These calculated values have been blurred a little, so none is exact

Within approximate HSE06 hybrid DFT, the C_Si–Ge_Si pair in α-quartz silica (remark: the host may rearrange around C_Si–Ge_Si(-2); some electrons of C_Si(-2) may be the host's own; the host may rearrange around C_Si(-2)) is found to have a pair binding energy (EF at the CBM, isolated defects minus complex) of 2.15 eV. Within approximate HSE06 hybrid DFT, Al on Ga's site next to B on Ga's site in wurtzite GaN in P63mc is found to have a pair binding energy (neutral defects, isolated defects minus complex) of 0.25 eV. The Mg_Zr–H_i pair in monoclinic zirconia was studied in approximate HSE06 hybrid DFT, where its pair binding energy (Mg_Zr^-2 + H_i^-1 → (Mg_Zr-H_i)^-3, isolated defects minus complex) equals -0.33 eV. Within approximate HSE06 hybrid DFT, the Al_Si–V_C pair in 4H-silicon carbide is found to have a pair binding energy (Al_Si^-1 + V_C^+1 → (Al_Si-V_C)^0, isolated defects minus complex) of 1.28 eV.